Learned estimates of DFT results (not first-principles results)

1. Aurivillius-phase BaBi2Nb2O9: ML-HSEsol electronic part of the relative permittivity (ε_el) 5.62
2. Cs3RbCoTe (Pmc2_1): ML-DFT-r2SCAN ε_∞ (r2SCAN) 4.91
3. BaCa2O3 (P21/m): ML-DFT-r2SCAN electronic part of the relative permittivity (ε_el) 3.76
4. Be15Al12GeO35 (P-1): ML-r²SCAN+U and HSE06 electronic part of the relative permittivity (ε_el) 2.95
5. Sr8Ga4HfTiTe2O24 (C2/m): ML-DFT-r2SCAN ε_∞ (r2SCAN) 4.25
6. Ba5As2O2 (P42_12): ML-DFT-r2SCAN ε_∞ (r2SCAN) 6.71
7. La2Sn2O7 (Fd-3m): ML-DFT-r2SCAN electronic part of the relative permittivity (ε_el) 4.21
8. CaRu2O6 (P-31m): ML-PBEsol+U electronic part of the relative permittivity (ε_el) 8.9
9. Li2Zr3Pt2AgIn3 (I-4m2): ML-HSEsol electronic part of the relative permittivity (ε_el) 18.6
10. Al8BiP7 (F-43m): ML-DFT-r2SCAN ε_∞ (r2SCAN) 8.2
11. NiCo3F8 (P1): ML-DFT-HSE06 electronic part of the relative permittivity (ε_el) 2.37
12. ZnTl2MnF6 (I4/mmm): ML-DFT-HSE06 electronic part of the relative permittivity (ε_el) 3.07
13. SrPbCl4 (I4_1/amd): ML-r²SCAN and r²SCAN+rVV10 electronic part of the relative permittivity (ε_el) 3.57
14. SrAgScSe3 (Cmcm): ML-DFT-HSE06 electronic part of the relative permittivity (ε_el) 7.22
15. TlMoWCl7O2 (P2/c): ML-r²SCAN+U and HSE06 electronic part of the relative permittivity (ε_el) 3.77
16. Sr3In4O9 (Cmm2): ML-DFT-HSE06 electronic part of the relative permittivity (ε_el) 3.77
17. AlGa3Ir4Se12 (R3): ML-DFT-r2SCAN ε_∞ (r2SCAN) 12.6
18. Bi12TiO20 (I23): ML-DFT-HSE06 electronic part of the relative permittivity (ε_el) 5.39
19. LiAgIn2Te4 (Pc): ML-DFT-r2SCAN electronic part of the relative permittivity (ε_el) 7.56
20. BeCdO2 (R-3m): ML-DFT-r2SCAN electronic part of the relative permittivity (ε_el) 4.15
21. TlAsF6 (R-3): ML-DFT-r2SCAN ε_∞ (r2SCAN) 2.40
22. LiCuMn3Te4 (Pna2_1): ML-DFT-r2SCAN ε_∞ (r2SCAN) 6.99
23. VTeO4Cl (P2_1): ML-DFT-HSE06 electronic part of the relative permittivity (ε_el) 4.28
24. Nd(OH)2Br (P2_1/m): ML-DFT-r2SCAN electronic part of the relative permittivity (ε_el) 3.55
25. LaAl3Te6 (P21/c): ML-DFT-HSE06 electronic part of the relative permittivity (ε_el) 7.39
26. RbK2SeF (Pna2_1): ML-DFT-r2SCAN electronic part of the relative permittivity (ε_el) 2.93
27. BeSiSnO5 (P2_12_12_1): ML-DFT-r2SCAN electronic part of the relative permittivity (ε_el) 3.17
28. RbTl2InCl6 (R-3): ML-DFT-r2SCAN ε_∞ (r2SCAN) 3.13
29. Hf6Ti5Cu2Si8O39 (Cc): ML-DFT-r2SCAN electronic part of the relative permittivity (ε_el) 4.26
30. Ca3Ga3SbSi2O14 (P321): ML-DFT-r2SCAN electronic part of the relative permittivity (ε_el) 3.16
31. CsZn4(BO3)(PO4)2 (P2_1/m): ML-DFT-r2SCAN ε_∞ (r2SCAN) 2.63
32. Ac3Al5SnO14 (P321): ML-DFT-r2SCAN ε_∞ (r2SCAN) 3.36